Formula & Space group & Case & Method & Remark & Charge-state transition level (+1/0) referenced to the VBM [eV] \\
\hline
KTlO$_{2}$ & R$\bar{3}$m, rhombohedral & point defect H$_\text{i}$ & ML-r2SCAN with HSE06 band edges & further charges may be stable & 2.06 \\
CdBeS$_{2}$ & I$\bar{4}$2d, tetragonal & point defect V$_\text{S}$ & ML-DFT-HSE06 & further charges may be stable & 1.71 \\